Estimates, from a fitted model

For each compound: ML-estimated bandgap [eV]; ML-estimated isotropic shear modulus [GPa]; ML-estimated thermal conductivity [W/(m K)]
K2SiB4O9 is 6.83, 35.6, 2.64
Mg4As2Te0.02S0.98 is 1.81, 33.8, 2.29
POBr is 4.01, 7.8, 2.93
RbY0.95Bi0.05O2 (R-3m) is 4.53, 49.4, 2.91
In0.001SPb0.999 is 0.40, 29.8, 2.34
CuIn0.46Al0.54Se2 (I-42d) is 1.68, 25.5, 2.62
LiGa0.81Al0.19S2 is 4.02, 23.2, 5.3
Mg0.1Sc1.9O3 is 6.15, 83, 10.7
BaTi0.93Sc0.07O2.9 is 3.23, 73, 3.19
CsHg4In5Se12 is 1.52, 13.6, 0.55
Ge3WO6 (C2/c) is 2.37, 30.8, 5.0
NaScSi3Se8 is 2.06, 13.2, 0.96
Li2CuTe0.01W1.99O8 (P-1) is 2.63, 53, 2.96
Tl8Nb7S22 is 1.00, 17.7, 0.81
GdGa2O5 is 4.73, 79, 5.6
PrZn0.99Cd0.01PO is 2.02, 53, 3.38
AgMgPO4 is 4.47, 45.5, 1.85
CuTl2TaSe4 (Fddd) is 1.70, 9.3, 0.57
RbErZnSe3 is 2.54, 17.8, 1.19
K3Ta2As0.9Si0.1S11 is 2.20, 11.3, 0.93
CuAsClO6 is 3.02, 15.1, 2.32
Nd3S(BrO2)3 is 4.88, 28.5, 1.33
Mg2.55Be0.45AsN is 1.53, 66, 4.12
Ba2SrSO6 is 5.26, 37.1, 1.59
MgIn2PbS5 is 1.90, 27.1, 0.97
NaGdP2Se6 is 2.08, 14.6, 1.00
Ca6.44Mn0.56H12Cl2 is 2.72, 31.7, 3.34
Cs6MgBr8 is 6.07, 6.7, 0.461
Rb0.95Tl0.05Cl is 7.00, 7.3, 1.41
Tl2CuW2O8 is 2.20, 23.3, 1.39
EuRb2Ge0.9P0.1Se4 (Ama2) is 2.01, 11.5, 0.76
Li0.08Ag0.92AlS2 is 3.22, 20.3, 0.82